Estimates only: a machine-learned model predicted what each named method would give, and no value below is a calculation or measurement. Some random noise has been added.

With ML-estimated HSE06, the defect-defect binding energy for SiC (P63mc) with interstitial Sc sitting right next to interstitial Co (remark: all defects neutral) is about 1.5 eV.
For the 1NN complex of an interstitial Ti atom with the Hf-on-Zn substitution in zinc-blende ZnS (remark: all defects neutral), the defect-defect binding energy expected from ML-estimated HSE06 is about 1.3 eV.
ML-estimated HSE06 binding energy (neutral pair relative to its separate neutral parts, positive if bound) for the 1NN complex of Sc occupying one Cu site with the Nb_Cu substitutional defect in cuprite Cu2O: 1.21 eV.
Question: For the Sb-on-Zn substitution paired with a vacant Se site at nearest-neighbour distance in ZnSe, what is the pair binding energy (neutral charge states, negative if unbound) in ML-estimated HSE06? Answer: 2.68 eV.
For the Cr_Ti substitutional defect as a nearest neighbour of one Te atom in place of a host O atom in rutile TiO2 (remark: all defects neutral), the pairwise binding energy expected from ML-estimated HSE06 is 0.22 eV.
As for the 1NN complex of Nb at an interstitial site with one Co atom in an interstitial position in ZnSe (remark: all defects neutral), the pairwise binding energy with ML-estimated HSE06 comes out at 2.1 eV.
The value we adopt for the ML-estimated HSE06 pair dissociation energy (energy needed to split the neutral pair into isolated neutral defects) of Au substituting for W with a vacant S site as its nearest neighbour in monolayer WS2 is about 1.8 eV.
When Sn substituting for In in the first coordination shell of substitutional Ta on the In site in InGaZnO4 is treated with ML-estimated HSE06, the pair stabilization energy (energy saved by combining two neutral defects into a neutral complex) is about -0.39 eV.
In the ML-estimated HSE06 description of the 1NN complex of Sb at a site normally held by B with the V_B defect in BAs (F-43m), the neutral-pair binding energy (positive when the pair is more stable than its separate neutral parts) is 2.3 eV.
For the neutral-pair binding energy of Ag substituting for Be adjacent to the Sb-on-O substitution in wurtzite BeO, ML-estimated HSE06 yields 2.4 eV.
Density functional theory with ML-estimated HSE06 puts the pair dissociation energy (energy needed to split the neutral pair into isolated neutral defects) for the 1NN complex of Be substituting for Si with N at an interstitial site in 4H-SiC at 2.05 eV.
With ML-estimated HSE06, the defect-pair binding energy (all species neutral, positive for attraction) for B at a site normally held by Mo paired with Ti on the Mo sublattice at nearest-neighbour distance in bulk 2H-MoS2 is 0.2 eV.
The ML-estimated HSE06 value of the pair binding energy (neutral charge states, negative if unbound) for C occupying one O site immediately neighbouring a single H atom replacing O in GeO2 (P3121) is about 0.9 eV.
The pair binding energy that ML-estimated HSE06 assigns to an interstitial Cu atom and the Re_Hf substitutional defect on neighbouring sites in Hf0.5Zr0.5O2 in hafnia's polar orthorhombic form, with Hf and Zr in alternate (001) planes (remark: all defects neutral) is about 4.3 eV.
ML-estimated HSE06 | the nearest-neighbour configuration of Te at a site normally held by C and one Cu atom in place of a host Si atom in 4H-SiC | pair stabilization energy (energy saved by combining two neutral defects into a neutral complex) | 4.8 eV
According to ML-estimated HSE06, the complex binding energy (sum of the two neutral formation energies minus that of the neutral pair) for a single B atom replacing Mo paired with an added O atom on top of the layer at nearest-neighbour distance in monolayer MoSe2 equals 2.04 eV.
Property: pairwise binding energy; system: the Ni_Hf substitutional defect and a vacancy left by a missing O atom in adjacent positions in the HfO2 (Pca21) lattice (remark: all defects neutral); ML-estimated HSE06 value: 4.7 eV.
In the ML-estimated HSE06 description of GeO2 (P3121) with Se at a site normally held by O sitting right next to Sb on the O sublattice, the binding energy (drop in energy from two distant neutral defects to one neutral pair) is about 0.3 eV.
